Values estimated by a neural network for real and hypothetical materials:

[ML-r2SCAN with HSE06 band edges] CuFe₂(P₂O₇)₂ (P2₁/c, No. 14), P_Cu, in the growth that favours it most (remark: further charges may be stable): formation energy with Fermi level in mid gap = 2.68 eV
[ML-r2SCAN with HSE06 band edges] Sc2S3 (Fddd), O on S's site, in the growth that favours it most (remark: further charges may be stable): formation energy with Fermi level in mid gap = 0.85 eV
[an ML model of the study of a defect (r2SCAN, against HSE06's band edges, with one trapped carrier's self-interaction removed)] BaSrYNbO₆ (P1̄, No. 2), Hf_Y (remark: further charges may be stable): defect's formation energy in mid-gap, under the growth that favours it = -1.85 eV
[an ML model of the study of a defect (r2SCAN, against HSE06's band edges)] SiC (P6₃mc, No. 186), Al_Si (remark: further charges may be stable): defect's formation energy in mid-gap, under the growth that favours it = 0.67 eV
[an ML model of the study of a defect (r2SCAN, against HSE06's band edges)] TiO₂ (Pbca, No. 61), Fᵢ (remark: further charges may be stable): defect's formation energy in mid-gap, under the growth that favours it = 2.70 eV
[an ML model of the study of a defect (r2SCAN+rVV10, against HSE06's band edges)] Rb₂PdTe₂ (Immm, No. 71), Hᵢ (remark: further charges may be stable): defect's formation energy in mid-gap, under the growth that favours it = 1.74 eV
[ML-r2SCAN+rVV10 with HSE06 band edges] ordered Cd₀.₅Zn₀.₅Se (Cm, No. 8), Cd_Zn, in the growth that favours it most (remark: further charges may be stable): formation energy with Fermi level in mid gap = 0.00 eV
[ML-r2SCAN with HSE06 band edges] K2LuZnSn2AsO4 (R3m), interstitial H, in the growth that favours it most (remark: further charges may be stable): formation energy with Fermi level in mid gap = 1.38 eV
[ML-r2SCAN+rVV10 with HSE06 band edges] Li₂BiTaO₆ (Pc, No. 7), Taᵢ, in the growth that favours it most (remark: further charges may be stable): formation energy with Fermi level in mid gap = 1.09 eV
[ML-r2SCAN+rVV10 with HSE06 band edges] Cu₂Ga₂TeS₃ (C2, No. 5), V_Cu, in the growth that favours it most (remark: further charges may be stable): formation energy with Fermi level in mid gap = -0.12 eV
[ML-r2SCAN+rVV10 with HSE06 band edges] PtS₂ (R3̄m, No. 166), P_S, in the growth that favours it most (remark: further charges may be stable): formation energy with Fermi level in mid gap = 1.52 eV
[an ML model of the study of a defect (r2SCAN, against HSE06's band edges)] CdS (F4̄3m, No. 216), Asᵢ (remark: further charges may be stable): defect's formation energy in mid-gap, under the growth that favours it = 2.70 eV